ML-r²SCAN+rVV10 predicts that amorphous Al53Pd33Ti14 oxide (remark: a learned potential made the glass) has a mass density (ρ) of 4.37 g/cm^3.